Machine-learning estimates (not first-principles results)

Crystal	Method	Remark	Estimated Tauc-plot optical bandgap [eV]
amorphous titanium silicon niobium aluminum oxide (Si/(Ti+Si+Nb+Al) = 0.28, Nb/(Ti+Si+Nb+Al) = 0.26, Al/(Ti+Si+Nb+Al) = 0.15)	ML-r²SCAN with HSE06's shift	a learned potential made the glass; this method failed a lab check	4.34
amorphous Si89Ti11 oxynitride with 66% N	ML-r²SCAN with HSE06's shift	a learned potential made the glass; this method failed a lab check	3.46
amorphous magnesium zinc lanthanum oxide (Zn/(Mg+Zn+La) = 0.32, La/(Mg+Zn+La) = 0.18)	ML-r²SCAN with HSE06's shift	a learned potential made the glass; this method failed a lab check	3.77
amorphous Zr-Si-As-Te (24 at.% Si, 20 at.% As and 20 at.% Te, balance Zr)	ML-r²SCAN with HSE06's shift	a learned potential made the glass; this method failed a lab check	1.83
amorphous Te-Ge-As (31 at.% Ge and 11 at.% As, balance Te)	ML-r²SCAN with HSE06's shift	a learned potential made the glass; this method failed a lab check	0.54
amorphous niobium tantalum germanium oxide (Ta/(Nb+Ta+Ge) = 0.21, Ge/(Nb+Ta+Ge) = 0.2)	ML-r²SCAN with HSE06's shift	a learned potential made the glass; this method failed a lab check	4.32
amorphous NbON (33 at.% Nb, 36.2 at.% O and 30.8 at.% N)	ML-r²SCAN with HSE06's shift	a learned potential made the glass; this method failed a lab check	2.91
amorphous Se-Te-Ge (30 at.% Te and 6 at.% Ge, balance Se)	ML-r²SCAN with HSE06's shift	a learned potential made the glass; this method failed a lab check	0.95
amorphous AlHfSiON (25.6 at.% Al, 11 at.% Hf, 4.1 at.% Si, 41.6 at.% O and 17.8 at.% N)	ML-r²SCAN with HSE06's shift	a learned potential made the glass; this method failed a lab check	4.39
amorphous Te72Ba28 oxide	ML-r²SCAN with HSE06's shift	a learned potential made the glass; this method failed a lab check	3.77
amorphous Ti68Nb25Ta7 oxide	ML-r²SCAN with HSE06's shift	a learned potential made the glass; this method failed a lab check	4.06
amorphous Zr9S83Se8	ML-r²SCAN with HSE06's shift	a learned potential made the glass; this method failed a lab check	2.00
amorphous SiKON (29.5 at.% Si, 21.3 at.% K, 8.4 at.% O and 40.8 at.% N)	ML-r²SCAN with HSE06's shift	a learned potential made the glass; this method failed a lab check	3.84
amorphous Se-Ge-Te (18 at.% Ge and 11 at.% Te, balance Se)	ML-r²SCAN with HSE06's shift	a learned potential made the glass; this method failed a lab check	1.44
amorphous strontium calcium germanium niobium oxide (Ca/(Sr+Ca+Ge+Nb) = 0.27, Ge/(Sr+Ca+Ge+Nb) = 0.12, Nb/(Sr+Ca+Ge+Nb) = 0.1)	ML-r²SCAN with HSE06's shift	a learned potential made the glass; this method failed a lab check	4.46
amorphous Hf59Si21Fe20 oxynitride with 37% N	ML-r²SCAN with HSE06's shift	a learned potential made the glass; this method failed a lab check	3.49
amorphous Ba35Sb6S59	ML-r²SCAN with HSE06's shift	a learned potential made the glass; this method failed a lab check	2.56
amorphous zinc silicon aluminum oxide (Si/(Zn+Si+Al) = 0.4, Al/(Zn+Si+Al) = 0.07)	ML-r²SCAN with HSE06's shift	a learned potential made the glass; this method failed a lab check	3.94
amorphous Ti81Nb11La8 oxide	ML-r²SCAN with HSE06's shift	a learned potential made the glass; this method failed a lab check	4.06
amorphous silicon yttrium aluminum oxide (Y/(Si+Y+Al) = 0.38, Al/(Si+Y+Al) = 0.2)	ML-r²SCAN with HSE06's shift	a learned potential made the glass; this method failed a lab check	6.31
amorphous silicon magnesium phosphorus oxide (Mg/(Si+Mg+P) = 0.33, P/(Si+Mg+P) = 0.06)	ML-r²SCAN with HSE06's shift	a learned potential made the glass; this method failed a lab check	6.37
amorphous Ga40S15Se45	ML-r²SCAN with HSE06's shift	a learned potential made the glass; this method failed a lab check	1.97
amorphous MgZrON (49.3 at.% Mg, 3.7 at.% Zr, 27.7 at.% O and 19.3 at.% N)	ML-r²SCAN with HSE06's shift	a learned potential made the glass; this method failed a lab check	2.79
amorphous Ge45Te36Se19	ML-r²SCAN with HSE06's shift	a learned potential made the glass; this method failed a lab check	0.51
amorphous HfAlZrON (17.5 at.% Hf, 15.1 at.% Al, 8.2 at.% Zr, 29.6 at.% O and 29.6 at.% N)	ML-r²SCAN with HSE06's shift	a learned potential made the glass; this method failed a lab check	3.40
amorphous BaYNbON (17 at.% Ba, 16.6 at.% Y, 7.9 at.% Nb, 52 at.% O and 6.4 at.% N)	ML-r²SCAN with HSE06's shift	a learned potential made the glass; this method failed a lab check	3.86
amorphous Ni71Sr12Hf10Lu7 oxide	ML-r²SCAN with HSE06's shift	a learned potential made the glass; this method failed a lab check	4.11
amorphous aluminum titanium lanthanum oxide (Ti/(Al+Ti+La) = 0.39, La/(Al+Ti+La) = 0.17)	ML-r²SCAN with HSE06's shift	a learned potential made the glass; this method failed a lab check	4.41
amorphous hafnium lanthanum silicon oxide (La/(Hf+La+Si) = 0.28, Si/(Hf+La+Si) = 0.14)	ML-r²SCAN with HSE06's shift	a learned potential made the glass; this method failed a lab check	5.65
amorphous Zr71Al29 oxide	ML-r²SCAN with HSE06's shift	a learned potential made the glass; this method failed a lab check	5.23
amorphous boron yttrium titanium oxide (Y/(B+Y+Ti) = 0.39, Ti/(B+Y+Ti) = 0.18)	ML-r²SCAN with HSE06's shift	a learned potential made the glass; this method failed a lab check	4.46
amorphous Se-Si-Ge (42 at.% Si and 11 at.% Ge, balance Se)	ML-r²SCAN with HSE06's shift	a learned potential made the glass; this method failed a lab check	1.75